Estimated by a model fitted to DFT

{"compound": "monoclinic HfO2", "system": "interstitial Li paired with the V_O defect at nearest-neighbour distance", "method": "surrogate HSE06", "E_B (neutral) [eV]": 1.35}
{"compound": "4H-SiC", "space_group": "P63mc", "system": "antimony at a carbon site paired with a lithium atom at an interstitial site", "method": "surrogate HSE06", "binding energy for all-neutral constituents [eV]": 1.27}